ML-r2SCAN + spin-orbit coupling gives TcClO$_2$F$_8$ (P2$_1$/c) a conduction-band spin-splitting coefficient α of 0.000 eV Å. ML-r2SCAN + spin-orbit coupling predicts that BaBeCl$_3$F (Pbcn) has a conduction-band spin-splitting coefficient α of 0.000 eV Å. ML-r2SCAN + spin-orbit coupling gives KCaCoH6 (F-43m) a conduction-band spin-splitting coefficient α of 0.059 eV Å. ML-r2SCAN + spin-orbit coupling gives Ba$_{12}$TiSb$_5$P$_4$ (R-3m) a conduction-band spin-splitting coefficient α of 0.000 eV Å. ML-r2SCAN + spin-orbit coupling gives SrLa7Ge7N7O15 (P-1) a conduction-band spin-splitting coefficient α of 0.000 eV Å. ML-r2SCAN + spin-orbit coupling predicts that Cs$_8$MgGe$_8$H$_{24}$Au$_7$ (C2/c) has a conduction-band spin-splitting coefficient α of 0.000 eV Å. ML-r2SCAN + spin-orbit coupling predicts that VTcS$_4$ (Pbcm) has a conduction-band spin-splitting coefficient α of 0.000 eV Å. ML-r2SCAN + spin-orbit coupling predicts that KCuF$_4$ (I4/mcm) has a conduction-band spin-splitting coefficient α of 0.000 eV Å. ML-r2SCAN + spin-orbit coupling gives TiPd$_2$Se$_6$Cl$_6$ (P2$_1$/m) a conduction-band spin-splitting coefficient α of 0.000 eV Å. ML-r2SCAN + spin-orbit coupling gives Zn$_2$Cu$_6$Au$_6$O$_{17}$ (Cmmm) a conduction-band spin-splitting coefficient α of 0.000 eV Å. ML-r2SCAN + spin-orbit coupling predicts that C$_8$H$_{16}$SrN$_4$O$_9$S$_2$ (P-1) has a conduction-band spin-splitting coefficient α of 0.000 eV Å. ML-r2SCAN + spin-orbit coupling gives CsGe$_2$SiP$_3$ (P-1) a conduction-band spin-splitting coefficient α of 0.000 eV Å. ML-r2SCAN + spin-orbit coupling gives K2BaMo2O8 (R-3m) a conduction-band spin-splitting coefficient α of 0.000 eV Å. ML-r2SCAN + spin-orbit coupling predicts that BeS$_2$ (Pnnm) has a conduction-band spin-splitting coefficient α of 0.000 eV Å. ML-r2SCAN + spin-orbit coupling predicts that Ba(BF$_4$)F (C2/c) has a conduction-band spin-splitting coefficient α of 0.000 eV Å. ML-r2SCAN + spin-orbit coupling gives barium aluminum tantalate (Ba$_2$AlTaO$_6$) (Fm-3m) a conduction-band spin-splitting coefficient α of 0.000 eV Å. ML-r2SCAN + spin-orbit coupling gives MgSnTeO$_6$ (P312) a conduction-band spin-splitting coefficient α of 0.056 eV Å. ML-r2SCAN + spin-orbit coupling predicts that Al(NH$_3$)$_2$Br$_3$ (C2/m) has a conduction-band spin-splitting coefficient α of 0.000 eV Å. ML-r2SCAN + spin-orbit coupling predicts that Tb$_6$Tl$_2$CdSiS$_{13}$ (I-42m) has a conduction-band spin-splitting coefficient α of 0.118 eV Å. ML-r2SCAN + spin-orbit coupling predicts that GaIrSe$_3$ (R-3) has a conduction-band spin-splitting coefficient α of 0.000 eV Å. ML-r2SCAN + spin-orbit coupling predicts that BaHfPoS5 (P1) has a conduction-band spin-splitting coefficient α of 0.635 eV Å. ML-r2SCAN + spin-orbit coupling predicts that Rb$_2$Cr$_2$Se$_7$ (P-1) has a conduction-band spin-splitting coefficient α of 0.000 eV Å. ML-r2SCAN + spin-orbit coupling gives K$_4$CaMg$_2$H$_3$Br$_7$ (I4/mmm) a conduction-band spin-splitting coefficient α of 0.000 eV Å. ML-r2SCAN + spin-orbit coupling gives Fr$_3$RbH$_{12}$F$_{16}$ (C2/c) a conduction-band spin-splitting coefficient α of 0.000 eV Å.